Estimates for ideal, clean interfaces

According to ML-r2SCAN+rVV10, the hexagonal Zr(0001)/fluorite-type NiSi2(111) interface has a work of separation of 3.7 J/m².
At the ML-r2SCAN+rVV10 level, the cubic MgAg(100)/cubic CuCl(100) interface (remark: this method failed a lab check: work of separation) shows a work of separation of 1.3 J/m².
At the ML-r2SCAN+rVV10 level, the orthorhombic AuSn4(110)/trigonal MgBr2(0001) interface (remark: this method failed a lab check: work of separation) shows a work of separation of 0.2 J/m².
According to ML-r2SCAN+rVV10, the CaCu5-type ThIr5(11-21)/rhombohedral RbLaSe2(0001) interface (remark: this method failed a lab check: work of separation) has a work of separation of 0.5 J/m².
At the ML-r2SCAN+rVV10 level, the hexagonal MnBi(10-10)/fcc Pt(110) interface shows a work of separation of 3.4 J/m².
At the ML-r2SCAN+rVV10 level, the antifluorite Mg2Si(110)/cubic GaP(110) interface shows a work of separation of 1.2 J/m².
At the ML-r2SCAN+rVV10 level, a TiN(001) coating on CeO2(111) (remark: this method failed a lab check: a work of adhesion's change between two substrates) shows a work of separation of 1.6 J/m².
At the ML-r2SCAN+rVV10 level, the tetragonal PdHg(111)/wurtz-kesterite Ag2ZnSiS4(010) interface (remark: this method failed a lab check: work of separation) shows a work of separation of 1.1 J/m².
At the ML-r2SCAN+rVV10 level, the fcc Au(100)/hexagonal La(0001) interface shows a work of separation of 3.2 J/m².
At the ML-r2SCAN+rVV10 level, P-3m1 PtSe2(0001) on P4/mmm TiAl(101) shows a work of separation of 1.5 J/m².
At the ML-r2SCAN+rVV10 level, the hexagonal Mg(0001)/1:2 ordered perovskite Ba3MgNb2O9(0001) interface (remark: this method failed a lab check: work of separation) shows a work of separation of 1.2 J/m².
According to ML-r2SCAN+rVV10, Fm-3m LaSb(100) on P21/c ZrO2(11-1) (remark: this method failed a lab check: work of separation) has a work of separation of 0.8 J/m².
According to ML-r2SCAN+rVV10, Fm-3m CeO2(110) on Pnma CaTiO3(100) has a work of separation of 1.2 J/m².
According to ML-r2SCAN+rVV10, Pm-3m NbIr3(111) on P63/mmc AlTi4N3(0001) has a work of separation of 5.8 J/m².
At the ML-r2SCAN+rVV10 level, the hexagonal WC(10-11)/orthorhombic CrB(111) interface shows a work of separation of 4.3 J/m².
At the ML-r2SCAN+rVV10 level, P4/mmm TiAl(001) on F-43m AlP(110) (remark: this method failed a lab check: work of separation) shows a work of separation of 3.2 J/m².
At the ML-r2SCAN+rVV10 level, the hexagonal Ru(0001)/cubic ScPd3(110) interface shows a work of separation of 3.7 J/m².
According to ML-r2SCAN+rVV10, the fcc Cu(100)/tetragonal Nb3Si(110) interface has a work of separation of 4.1 J/m².
According to ML-r2SCAN+rVV10, I4/mmm NbGa3(001) on Pm-3m FeNi3(110) has a work of separation of 4.1 J/m².
At the ML-r2SCAN+rVV10 level, the α2-Ti3Al(0001)/trigonal CaI2(0001) interface (remark: this method failed a lab check: work of separation) shows a work of separation of 0.3 J/m².
According to ML-r2SCAN+rVV10, the cubic Fe(100)/orthorhombic KO(010) interface (remark: this method failed a lab check: work of separation) has a work of separation of 1.6 J/m².
According to ML-r2SCAN+rVV10, the rhombohedral B6As(10-11)/cubic CdSe(110) interface has a work of separation of 1.5 J/m².
At the ML-r2SCAN+rVV10 level, I4/mmm Mn2Au(001) on Pnma SnS(100) (remark: this method failed a lab check: work of separation) shows a work of separation of 1.6 J/m².
At the ML-r2SCAN+rVV10 level, F-43m SiC(111)A on Pn-3m Cu2O(111) shows a work of separation of 2.8 J/m².
At the ML-r2SCAN+rVV10 level, the hexagonal Nb3Te4(10-10)/hexagonal Ti2GaC(0001) interface shows a work of separation of 2.5 J/m².
At the ML-r2SCAN+rVV10 level, the trigonal Te(10-10)/stannite Cu2CdSnTe4(101) interface shows a work of separation of 0.4 J/m².
At the ML-r2SCAN+rVV10 level, the monoclinic In6S7(101)/rhombohedral TlErS2(0001) interface shows a work of separation of 0.3 J/m².
According to ML-r2SCAN+rVV10, Fm-3m Rh(110) on Pm-3n Nb3Te(111) has a work of separation of 5.7 J/m².
According to ML-r2SCAN+rVV10, the rock-salt InTe(100)/hexagonal Sc2O2S(0001) interface (remark: this method failed a lab check: work of separation) has a work of separation of 0.3 J/m².
At the ML-r2SCAN+rVV10 level, the fluorite-type NiSi2(111)/hexagonal Co(0001) interface shows a work of separation of 3.5 J/m².
At the ML-r2SCAN+rVV10 level, the MAX-phase V2GaC(0001)/hexagonal Sr(10-11) interface shows a work of separation of 2 J/m².
According to ML-r2SCAN+rVV10, the fcc Ag(100)/trigonal PtSe2(0001) interface has a work of separation of 1 J/m².